Neural-network predictions for possibly hypothetical materials:

an ML model of the study of adsorption in HSE06 (starting from r2SCAN's structures) predicts that the (20-21) surface of YbIr3B2 in P6/mmm has a HSE06 adsorption energy of H of -1.10 eV.

ML-r2SCAN meta-GGA gives the (001) surface of In28Ga3BO48 in P-1 (from the bulk band edges) an ionisation energy of 6.75 eV.

ML-r2SCAN with HSE06 band edges predicts that a TiP contact to AlN (000$\bar{1}$) (remark: this method failed a lab check) has an n-type barrier height of 1.93 eV.

ML-r2SCAN meta-GGA gives a BeSiAs$_{2}$(320) slab in Pca2$_{1}$, #29 an E$_{surf}$ of 0.97 J/m2.

ML-r2SCAN+rVV10 with HSE06 band edges predicts that R-3m CdCN2(11-20) on P-3m1 CaMg2As2(10-11) has an E$_{v}$(CdCN$_{2}$) - E$_{v}$(CaMg$_{2}$As$_{2}$) of -1.55 eV.

ML-r2SCAN meta-GGA predicts that SrCaCs$_{2}$In$_{4}$ in R$\bar{3}$m, #166 has a shear modulus of 10.7 GPa.

ML-r2SCAN+rVV10 predicts that H7C15SNO2 in P-1 has a m$_{e}$* of 3.6 m₀.

ML-HSE06 on a learned potential's paths gives In migration by the vacancy mechanism in InPO4 in Cmcm (charge: 3, path: the easiest) a migration barrier of 1.79 eV.

ML-HSE06 + spin-orbit coupling gives the ZnO–Mg$_{0.1875}$Cd$_{0.25}$Zn$_{0.5625}$O heterointerface grown on Cd$_{0.1875}$Zn$_{0.8125}$O(0001) (remark: this method failed a lab check) an E$_{v}$(ZnO) - E$_{v}$(Mg$_{0.1875}$Cd$_{0.25}$Zn$_{0.5625}$O) of 0.09 eV.

ML-r2SCAN+rVV10 gives the YPtSb (110)/In$_{2}$Ge$_{2}$O$_{7}$ (010) interface (remark: this method failed a lab check) a work of separation of 1.95 J/m2.

ML-HSE06 + spin-orbit coupling gives the Ga$_{0.25}$In$_{0.75}$P–Al$_{0.25}$Ga$_{0.75}$As$_{0.8125}$P$_{0.1875}$ heterointerface grown on GaAs(001) (remark: this method failed a lab check) an E$_{v}$(In$_{0.75}$Ga$_{0.25}$P) - E$_{v}$(Al$_{0.25}$Ga$_{0.75}$As$_{0.8125}$P$_{0.1875}$) of -0.18 eV.

ML-r2SCAN meta-GGA predicts that a W$_{3}$Ge(211) slab in Pm$\bar{3}$n, #223 has an E$_{surf}$ of 2.53 J/m2.

ML-r2SCAN meta-GGA gives the (211) surface of CrGe2 in Fm-3m an E$_{surf}$ of 0.78 J/m2.

ML-r2SCAN meta-GGA gives Y$_{3}$Si$_{3}$O$_{10}$F in P2$_{1}$/c, #14 an optical dielectric constant of 3.04.

ML-HSE06 + spin-orbit coupling gives In0.25Al0.75As/Al0.0625Ga0.9375As0.0625Sb0.9375 on InP(001) (remark: this method failed a lab check) an E$_{c}$(Al$_{0.0625}$Ga$_{0.9375}$As$_{0.0625}$Sb$_{0.9375}$) - E$_{c}$(In$_{0.25}$Al$_{0.75}$As) of 0.09 eV.

ML-r2SCAN+rVV10 predicts that amorphous S$_{31}$Se$_{28}$Ge$_{24}$Sb$_{17}$ (remark: a learned potential made the glass) has a formation energy per atom (E$_{form}$) of -0.20 eV/atom.

ML-r2SCAN meta-GGA predicts that ZnCoS2 in Pmc21 (at 300 K) has a lattice contribution to thermal conductivity in the isotopically pure limit of 33 W/mK.

ML-r2SCAN meta-GGA gives Sc$_{4}$Ir$_{3}$In in R$\bar{3}$m, #166 a shear modulus of 53 GPa.

ML-r2SCAN+rVV10 gives an YAg$_{2}$GaS$_{4}$(010) slab in P1, #1 an ionisation energy of 5.92 eV.

ML-r2SCAN meta-GGA predicts that Cu and Sb on each other's sites in Rh2SbCu in Fm-3m (charge: 0) has a site-exchange energy for two neighboring atoms of 1.24 eV.

ML-r2SCAN meta-GGA predicts that Li$_{2}$CuBr$_{3}$ in Imm2, #44 has a predicted VBM–CBM gap of 2.51 eV.

an ML model of a learned potential gives amorphous Te$_{46}$Sb$_{29}$Si$_{21}$Se$_{4}$ a mass per unit volume of 4.98 g/cm^3.

ML-r2SCAN meta-GGA predicts that Cu$_{2}$CaSiSe$_{4}$ in Pmn2$_{1}$, #31 has an isotope-pure κ$_{ph}$ at room temperature, averaged over directions (BTE, r2SCAN) of 1.20 W/mK.

ML-r2SCAN+rVV10 gives amorphous Nb$_{2}$O$_{5}$-GeO$_{2}$ (molar ratio 63.9:36.1) (remark: a learned potential made the glass) an elastic modulus of 61 GPa.

ML-r2SCAN+rVV10 gives a KSm$_{2}$AgSe$_{4}$(130) slab in Cmcm, #63 (remark: 4f levels left out) an ionisation energy of 4.82 eV.

ML-r2SCAN+rVV10 predicts that La2PtP2 in C2/m has an unscreened plasma frequency of 1.44 eV.

ML-RPBE predicts that a Ru$_{2}$Sn$_{3}$(104) slab in P$\bar{4}$c2, #116 has an E$_{ad}$ of H using RPBE of -0.47 eV.

ML-r2SCAN meta-GGA predicts that Ba$_{8}$Pd$_{2}$Ag$_{3}$ in C2/m, #12 has a ΔE$_{f}$ of -0.28 eV/atom.

ML-r2SCAN with HSE06 band edges gives O vacancy in AcVO4 in I41/amd (in the growth that favours it most) (remark: further charges may be stable) a ΔH$_{f}$ (E$_{F}$ = E$_{VBM}$ + E$_{g}$/2) of 0.64 eV.

ML-r2SCAN meta-GGA predicts that a Pd$_{2}$Si contact to InGaAs$_{2}$ (110) has an areal energy density of the interface of 0.85 J/m2.

ML-r2SCAN meta-GGA predicts that Hf on AlN(000-1) has an areal energy density of the interface of 0.27 J/m2.

ML-HSE06 hybrid DFT predicts that an As-on-Al antisite defect in ordered AlP$_{0.25}$As$_{0.75}$ in P$\bar{4}$3m, #215 (remark: further charges may be stable) has a transition level ε(+1/0) measured from the VBM of 1.18 eV.